# Output of a DFT surrogate for known or invented materials (not first-principles results)

AlN (112̄0)/NaCl (100) heterostructure | ML-r²SCAN+rVV10 with HSE06 band edges | valence offset (film less substrate): 2.06 eV
LaIrSe (space group F-43m) | ML-r²SCAN+rVV10 | bulk modulus: 105 GPa
Ga₀.₃₁₂₅Al₀.₆₈₇₅P/Al₀.₉₃₇₅Ga₀.₀₆₂₅As₀.₃₇₅P₀.₆₂₅ heterojunction, strained to GaAs₀.₅P₀.₅ (001) | ML-HSE06+SOC (remark: this method failed a lab check) | electron barrier from the first layer into the second: 0.01 eV
Cr (110) on Pd₂Si (101̄1) | ML-r²SCAN+rVV10 (remark: this method failed a lab check) | work of separation: 3.33 J/m²
melt-quenched amorphous Bi₀.₈₄Ti₀.₁₃La₀.₀₃O₁.₅₇ | ML-r²SCAN with HSE06's shift (remark: a learned potential made the glass; this method failed a lab check) | estimated Tauc gap: 3.14 eV
AlCu₁₄Pd (space group Amm2), (108) surface plane | ML-r2SCAN meta-GGA | surface energy: 1.58 J/m²
Ga₃O₁₄SbSi₂Sr₃ (space group P321), N at the O position, in the growth environment that most promotes this defect | ML-r²SCAN with HSE06 band edges (remark: further charges may be stable) | formation energy with Fermi level in mid gap: 3.10 eV
C₃Cd₃Hf₂V₄ (space group Pm) | ML-r2SCAN meta-GGA | estimated band gap: 0.00 eV
Ag₂CuSSe₃Sn (space group Cm) | ML-r²SCAN+rVV10 | shear modulus: 12.5 GPa
amorphous SiO₂–HfO₂ dielectric stack incorporating a layer of Ra–Y–O with cation fractions of 75% Ra and 25% Y | ML-r2SCAN meta-GGA (remark: a learned potential made the glass; this method failed a lab check; the HfO2 is largely crystalline) | threshold shift: -0.968 V
GaLuO₁₂Pr₂Te₂ (space group I4̄2m), absolute temperature 300 K | ML-r2SCAN meta-GGA | isotopically pure lattice thermal conductivity: 5.3 W/(m K)
Nb3V2W2 (space group C2/m) | ML-r2SCAN meta-GGA | shear modulus: 52 GPa
bilayer strontium ruthenate (space group Cmmm) | ML-HSE06 hybrid DFT | estimated band gap: 0.00 eV
melt-quenched amorphous hafnium aluminum oxynitride (Hf₀.₉₄Al₀.₀₆O₀.₅₅₄N₀.₉₄₄) | ML-r²SCAN with HSE06's shift (remark: a learned potential made the glass; this method failed a lab check) | estimated Tauc gap: 3.04 eV
Ba₄GeMoPtSe₈ (space group I4/mmm), Ba monovacancy | ML-r²SCAN with HSE06 band edges (remark: further charges may be stable) | transition level above valence band (0/-1): 0.17 eV
RbRhS₄Te (space group Imma), (011) surface plane, from the bulk band edges | ML-r2SCAN meta-GGA | ionization potential: 3.96 eV